Estimates for ideal, clean interfaces

trigonal IrGe4(10-11) deposited on cubic SrS(100) by ML-r2SCAN+rVV10 (remark: this method failed a lab check: work of separation) -> work of interfacial separation 0.68 J/m^2
orthorhombic ScSi(010) deposited on orthorhombic FeAl3Si2(001) by ML-r2SCAN+rVV10 -> work of interfacial separation 2.34 J/m^2
Fm-3m Au(110) on F-43m AlP(110) by ML-r2SCAN+rVV10 (remark: this method failed a lab check: work of separation) -> work of interfacial separation 1.61 J/m^2
R-3m Bi2GeTe4(0001) on Cmcm CaPtO3(010) by ML-r2SCAN+rVV10 -> work of interfacial separation 0.79 J/m^2
orthorhombic ScSi(010) deposited on rhombohedral RbLuS2(10-14) by ML-r2SCAN+rVV10 (remark: this method failed a lab check: work of separation) -> work of interfacial separation 1.05 J/m^2
tetragonal HfSiS(001) deposited on rhombohedral CdCN2(01-12) by ML-r2SCAN+rVV10 (remark: this method failed a lab check: work of separation) -> work of interfacial separation 0.69 J/m^2
tetragonal ScVO4(100) deposited on C-type Lu2Si2O7(010) by ML-r2SCAN+rVV10 -> work of interfacial separation 1.07 J/m^2
Cu3Au(111) on Ti2N(110) (anti-rutile structure) by ML-r2SCAN+rVV10 (remark: this method has passed no lab check, and failed one on pairs that react) -> work of separation (WoS) 3.21 J/m^2
monoclinic TaS3(10-2) deposited on cubic PrH2(111) by ML-r2SCAN+rVV10 -> work of interfacial separation 1.29 J/m^2
P-6m2 TaN(10-11) on Cmcm VB(010) by ML-r2SCAN+rVV10 -> work of interfacial separation 4.6 J/m^2
bct In(110) deposited on cuprite Cu2O(110) by ML-r2SCAN+rVV10 (remark: this method failed a lab check: work of separation) -> work of interfacial separation 1.62 J/m^2
β-gallia-type Ga2O3(100) with a NiAl(110) overlayer by ML-r2SCAN+rVV10 (remark: this method failed a lab check: a work of adhesion's change between two substrates) -> work of separation (WoS) 0.97 J/m^2
MoSi-terminated Mo3Si(001) with a CuZn(110) overlayer by ML-r2SCAN+rVV10 (remark: this method has passed no lab check, and failed one on pairs that react) -> work of separation (WoS) 3.18 J/m^2
hexagonal PtSn(10-10) deposited on γ-Ni(111) by ML-r2SCAN+rVV10 -> work of interfacial separation 2.68 J/m^2
body-centered cubic W(111) deposited on cubic ZnS(100) by ML-r2SCAN+rVV10 (remark: this method failed a lab check: work of separation) -> work of interfacial separation 2.25 J/m^2
P4/mbm Mo3B2(100) on P-4m2 HgCdTe2(100) [zincblende (110)] by ML-r2SCAN+rVV10 (remark: this method failed a lab check: work of separation) -> work of interfacial separation 1.95 J/m^2
rhombohedral CuGaO2(01-12) deposited on cubic CaSe(100) by ML-r2SCAN+rVV10 -> work of interfacial separation 0.58 J/m^2
cubic ScPt(110) deposited on cubic MgAl2O4(110) by ML-r2SCAN+rVV10 (remark: this method failed a lab check: work of separation) -> work of interfacial separation 1.8 J/m^2
Fm-3m TiC(100) on Fm-3m NaH(100) by ML-r2SCAN+rVV10 (remark: this method failed a lab check: work of separation) -> work of interfacial separation 0.42 J/m^2
tetragonal Zr2Si(101) deposited on α-CaF2(110) by ML-r2SCAN+rVV10 (remark: this method failed a lab check: work of separation) -> work of interfacial separation 1 J/m^2
cubic Cu3Au(100) deposited on orthorhombic ZrGe2(001) by ML-r2SCAN+rVV10 -> work of interfacial separation 2.71 J/m^2
cubic Ni3Ge(110) deposited on cubic PtAl(110) by ML-r2SCAN+rVV10 -> work of interfacial separation 4.31 J/m^2
Im-3m K(111) on Pnma TiSi(001) by ML-r2SCAN+rVV10 -> work of interfacial separation 0.88 J/m^2
Hf(0001) on TiSi2(010) (C49 structure) by ML-r2SCAN+rVV10 (remark: this method has passed no lab check, and failed one on pairs that react) -> work of separation (WoS) 3.9 J/m^2